Learned estimates of DFT results for known or invented materials.

compound & functional & remark & EWF [eV] \\
\hline
Ru3Al/a-Al2O3 stack & ML-r2SCAN meta-GGA & a learned potential made the glass; this method failed a lab check & 4.4 \\
Y3Ti on amorphous Al2O3 with 7 O/nm² between them & ML-r2SCAN meta-GGA & a learned potential made the glass; this method failed a lab check & 3.1 \\
largely disordered Ag3Ru/a-Al2O3 stack, interfacial oxygen 2 nm⁻² & ML-r2SCAN meta-GGA & a learned potential made the glass; this method failed a lab check & 5.1 \\
largely disordered Pb3Al on amorphous HfO2 with 7 O/nm² between them & ML-r2SCAN meta-GGA & a learned potential made the glass; this method failed a lab check & 4.6 \\
Ga3Mg/a-ZrO2 stack & ML-r2SCAN meta-GGA & a learned potential made the glass; this method failed a lab check & 3.7 \\
crystalline MoNbC2/a-HfSiO4 stack, interfacial oxygen 4.5 nm⁻² & ML-r2SCAN meta-GGA & a learned potential made the glass; this method failed a lab check & 4.4 \\
crystalline Pd3ZrC4/a-HfSiO4 stack & ML-r2SCAN meta-GGA & a learned potential made the glass; this method failed a lab check & 4.4 \\
largely disordered CrHf/a-Al2O3 stack, interfacial oxygen 2 nm⁻² & ML-r2SCAN meta-GGA & a learned potential made the glass; this method failed a lab check & 3.5 \\
Bi3Ag/a-Al2O3 stack & ML-r2SCAN meta-GGA & a learned potential made the glass; this method failed a lab check & 4.3 \\
Os3Re on amorphous HfO2 & ML-r2SCAN meta-GGA & a learned potential made the glass; this method failed a lab check & 4.3 \\
largely disordered Y3Zr on amorphous HfO2 with 4.5 O/nm² between them & ML-r2SCAN meta-GGA & a learned potential made the glass; this method failed a lab check & 3.4 \\
Mo3Ti/a-ZrO2 stack & ML-r2SCAN meta-GGA & a learned potential made the glass; this method failed a lab check & 4.0 \\